At the ML-r2SCAN+rVV10 with HSE06 band edges level, Immm Ti3B4(001) on F-43m GaP(110) (remark: this method failed a lab check) shows an electron barrier of 1.3 eV.
At the ML-r2SCAN+rVV10 with HSE06 band edges level, a cubic TiN(100)/zircon-type NbBO4(100) Schottky contact (remark: this method failed a lab check) shows an electron barrier of 0.5 eV.
According to ML-r2SCAN+rVV10 with HSE06 band edges, an orthorhombic Ni2Ge(100)/HfO2(010) (Pbca) Schottky contact (remark: this method failed a lab check) has an electron barrier of 1.9 eV.
At the ML-r2SCAN+rVV10 with HSE06 band edges level, a trigonal Sb2Te(0001)/hexagonal AlN(10-10) Schottky contact (remark: this method failed a lab check) shows an electron barrier of 3.1 eV.
According to ML-r2SCAN+rVV10 with HSE06 band edges, a C15 NdMg2(110)/rock-salt MgO(100) Schottky contact (remark: this method failed a lab check; 4f levels left out) has an electron barrier of 2.2 eV.
According to ML-r2SCAN+rVV10 with HSE06 band edges, a rhombohedral PdCoO2(01-12)/rhombohedral TiNb3O6(10-11) Schottky contact (remark: this method failed a lab check) has an electron barrier of 0.8 eV.
At the ML-r2SCAN+rVV10 with HSE06 band edges level, Cmcm YGe(010) on Pmc21 InGaN2(100) [wurtzite (11-20)] (remark: this method failed a lab check) shows an electron barrier of 0.0 eV.
At the ML-r2SCAN+rVV10 with HSE06 band edges level, a tetragonal ZrSiS(001)/cubic SrTiO3(100) Schottky contact (remark: this method failed a lab check) shows an electron barrier of 1.4 eV.
According to ML-r2SCAN+rVV10 with HSE06 band edges, an orthorhombic PtGe2(110)/orthorhombic P2O5(100) Schottky contact (remark: this method failed a lab check) has an electron barrier of 0.9 eV.
According to ML-r2SCAN+rVV10 with HSE06 band edges, a hexagonal V2AlC(10-10)/monoclinic Bi2In4S9(100) Schottky contact (remark: this method failed a lab check) has an electron barrier of 0.1 eV.
According to ML-r2SCAN+rVV10 with HSE06 band edges, Fm-3m TaN(100) on Cmc21 Si2N2O(010) (remark: this method failed a lab check) has an electron barrier of 3.8 eV.
According to ML-r2SCAN+rVV10 with HSE06 band edges, a cubic ScPt3(110)/cubic Rb2Se(111) Schottky contact (remark: this method failed a lab check) has an electron barrier of 0.3 eV.
At the ML-r2SCAN+rVV10 with HSE06 band edges level, Pm-3m ScPt3(111) on P63mc BeO(10-10) (remark: this method failed a lab check) shows an electron barrier of 5.3 eV.
According to ML-r2SCAN+rVV10 with HSE06 band edges, a cubic VH2(111)/trigonal Pr2O2S(0001) Schottky contact (remark: this method failed a lab check; 4f levels left out) has an electron barrier of 1.3 eV.
According to ML-r2SCAN+rVV10 with HSE06 band edges, a CsCl-type NdHg(110)/rhombohedral Bi2Te3(0001) Schottky contact, lattice match 2 (remark: this method failed a lab check; 4f levels left out) has an electron barrier of -0.7 eV.
According to ML-r2SCAN+rVV10 with HSE06 band edges, a tetragonal Nb5Ge3(211)/antifluorite Li2O(111) Schottky contact (remark: this method failed a lab check) has an electron barrier of 3.1 eV.
At the ML-r2SCAN+rVV10 with HSE06 band edges level, Fm-3m Pt(110) on R-3m KNdS2(10-14) (remark: this method failed a lab check; 4f levels left out) shows an electron barrier of 1.1 eV.
At the ML-r2SCAN+rVV10 with HSE06 band edges level, a tetragonal W2B(001)/tetragonal Ga2Te5(121) Schottky contact (remark: this method failed a lab check) shows an electron barrier of 0.7 eV.
At the ML-r2SCAN+rVV10 with HSE06 band edges level, Fm-3m Au(100) on Imma Zn2SnO4(010) [spinel (110)] (remark: this method failed a lab check) shows an electron barrier of 0.9 eV.
According to ML-r2SCAN+rVV10 with HSE06 band edges, Pnma MoGe2(001) on P-6m2 InSe(0001) (remark: this method failed a lab check) has an electron barrier of -0.1 eV.
At the ML-r2SCAN+rVV10 with HSE06 band edges level, Fm-3m Pd(100) on P212121 BaGeO3(001) (remark: this method failed a lab check) shows an electron barrier of 1.9 eV.
According to ML-r2SCAN+rVV10 with HSE06 band edges, P63/mmc Cr2AlC(0001) on I4/mcm SrS2(001) (remark: this method failed a lab check) has an electron barrier of 1.8 eV.
At the ML-r2SCAN+rVV10 with HSE06 band edges level, a delafossite PtCoO2(01-12)/cubic C(111) Schottky contact (remark: this method failed a lab check) shows an electron barrier of 4.2 eV.
According to ML-r2SCAN+rVV10 with HSE06 band edges, a β-Mo2N(001)/rhombohedral GeTe(11-20) Schottky contact (remark: this method failed a lab check) has an electron barrier of 0.5 eV.
At the ML-r2SCAN+rVV10 with HSE06 band edges level, a tetragonal ZrSiSe(001)/cubic LaP(100) Schottky contact, lattice match 2 (remark: this method failed a lab check) shows an electron barrier of 0.0 eV.
According to ML-r2SCAN+rVV10 with HSE06 band edges, a hexagonal NdGa2(0001)/trigonal BaMg2As2(0001) Schottky contact (remark: this method failed a lab check; 4f levels left out) has an electron barrier of 0.2 eV.
According to ML-r2SCAN+rVV10 with HSE06 band edges, a cubic Ca(100)/tetragonal BaTiO3(110) Schottky contact (remark: this method failed a lab check) has an electron barrier of 0.0 eV.
At the ML-r2SCAN+rVV10 with HSE06 band edges level, a fcc Au(111)/rhombohedral GeSb2Te4(0001) Schottky contact (remark: this method failed a lab check) shows an electron barrier of 0.0 eV.
According to ML-r2SCAN+rVV10 with HSE06 band edges, a fcc Cu(111)/zinc-blende AlSb(111)A Schottky contact, lattice match 2 (remark: this method failed a lab check) has an electron barrier of 0.9 eV.
At the ML-r2SCAN+rVV10 with HSE06 band edges level, a cubic NiAl(110)/orthorhombic As2O5(101) Schottky contact (remark: this method failed a lab check) shows an electron barrier of 0.2 eV.
At the ML-r2SCAN+rVV10 with HSE06 band edges level, Fm-3m NdSe(100) on Pnma YF3(010) (remark: this method failed a lab check; 4f levels left out) shows an electron barrier of 2.1 eV.
At the ML-r2SCAN+rVV10 with HSE06 band edges level, a monoclinic TaAs2(100)/monoclinic B4C(010) Schottky contact (remark: this method failed a lab check) shows an electron barrier of 2.1 eV.